Machine-learning estimates, not calculations

We ran ML-estimated r²SCAN on Ni_i diffusion in monoclinic HfO2 (1+ charge state) and found that its migration barrier is 2.7 eV.